orthorhombic AlPSe₄ [P222] / ML-r²SCAN / shear modulus 5.8 GPa
YMg12 [I4/mmm], (110) surface / ML-r²SCAN / surface energy 0.84 J/m²
Sc2PdCu [Fm-3m] / ML-r2SCAN+rVV10 / formation energy -0.59 eV per atom
(0 1 0)-oriented orthorhombic Co₃B₂ surface [Pnnm] / ML-r²SCAN / work function 4.70 eV